ML-r²SCAN+rVV10 predicts that C₄H₈Cl₂O [C2/c, No. 15] has a formation enthalpy with spin-orbit coupling of -0.34 eV/atom.
ML-r²SCAN+rVV10 predicts that C₁₂H₁₃As₃O₄S [P1̄, No. 2] has a cohesive energy (E_coh) of 4.64 eV/atom.